A fitted model's guesses for real and hypothetical materials (not simulated directly)

| formula | symmetry | theory | imaginary permittivity ε″ at 633 nm |
|---|---|---|---|
| Sn3NiLa2 | No. 69 | ML-DFT-r2SCAN | 18 |
| Ti7WC8 | Fm-3m | ML-DFT-r2SCAN | 14 |
| Ir6Nb4Ti6Lu5 | No. 204 | ML-DFT-r2SCAN | 26 |
| Sn5Ni6 | No. 15 | ML-DFT-r2SCAN | 15 |
| Sr2BC2 | No. 139 | ML-DFT-r2SCAN | 3 |
| Sn2PdAgBa | No. 119 | ML-DFT-r2SCAN | 11 |
| MnSc2GeC | No. 123 | ML-DFT-r2SCAN | 16 |
| Y6Si2CuO3 | No. 12 | ML-r2SCAN+rVV10 | 12 |
| PtAuTe3 | No. 36 | ML-DFT-r2SCAN | 20 |
| AuRhRuV | No. 216 | ML-DFT-r2SCAN | 48 |
| BaMg11Te3As3Pd7 | No. 62 | ML-DFT-r2SCAN | 12 |
| Lu3Ni2Ga9 | I-42m | ML-DFT-r2SCAN | 29 |
| InAuTiLa | No. 216 | ML-DFT-r2SCAN | 15 |
| Sc3CF3 | No. 148 | ML-r2SCAN+rVV10 | 4 |
| La3Pd4Ge13 | Pm-3n | ML-DFT-r2SCAN | 30 |
| CaPdSc11 | C2/m | ML-DFT-r2SCAN | 15 |